Predictions of a model fitted to DFT for real and hypothetical materials (not simulated directly)

* Hf4O (Cmce): ML-r2SCAN meta-GGA ω_p 3.07 eV
* Ba3Sn11PdPt3 (Fm-3m): ML-r2SCAN meta-GGA ω_p 2.78 eV
* Cu3TiTe4 (I-42m): ML-r2SCAN meta-GGA ω_p 2.40 eV
* Li2In2Cu20P4Pd (P-1): ML-r2SCAN meta-GGA ω_p 3.83 eV